According to ML-r2SCAN with spin–orbit coupling, monoclinic Li6NICl2 in C2/m has a spin-splitting coefficient α for conduction electrons of 0.0000 eV Å.
At the ML-r2SCAN+rVV10 shifted to the HSE06 gap level, YTeO3(NO3) in Cmce shows an absorption threshold for vertical transitions at α = 1 μm⁻¹ of 4.51 eV.
According to ML-r²SCAN, orthorhombic CdAsSi in I212121 has a predicted direct gap Eg^dir of 1.02 eV.
According to ML-r²SCAN, trigonal K2(CCl2)Cl2 in P-3m1 has an IIR of the strongest band of 841 km/mol.